Neural-network predictions (not first-principles results):

## YV2Ga4 [I4/mmm]
ML-r2SCAN meta-GGA results
formation energy: -0.5 eV per atom

## Sc3AlTe2O12 [Pnnm], (010) face, from the bulk band edges
ML-HSE06 hybrid DFT results
ionization energy: 8.9 eV

## palladium antimonide deposited on indium arsenide (110)
ML-r2SCAN meta-GGA results
interface energy: 0.6 J/m²

## Cd2ZnO2ICl [R-3]
ML-r2SCAN meta-GGA results
electron effective mass: 0.27 electron masses

## Sm3Cu3Bi4 [I-43d], Sm on Cu's site
ML-HSE06 hybrid DFT results
remark: further charges may be stable; 4f levels left out
transition level above valence band (+1/0): 0.5 eV

## a-GeTeSe (atomic ratio Ge:Te:Se = 3:10:87)
ML-r2SCAN+rVV10 results
remark: a learned potential made the glass
density: 4.4 g/cm³

## Ti2Ta2Mo [C2/m]
ML-r2SCAN meta-GGA results
shear modulus: 54 GPa

## Ni2PdSi2 [P4/mbm]
ML-r2SCAN meta-GGA results
plasma frequency: 4.2 eV

## P63mc CdS(10-10) on R-3m Bi2Se3(0001)
ML-r2SCAN+rVV10 results
remark: this method failed a lab check
work of separation: 0.3 J/m²

## LiTiZn2 [Fm-3m], (100) face
ML-r2SCAN meta-GGA results
surface energy: 1.6 J/m²

## lanthanum indate/calcium titanate heterojunction grown on PbHfO3(001)
an ML model of a dielectric-dependent hybrid+SOC results
remark: this method failed a lab check
electron barrier from the first layer into the second: -1.3 eV

## LaYIr2F12 [R-3]
ML-r2SCAN meta-GGA results
electron effective mass: 5 electron masses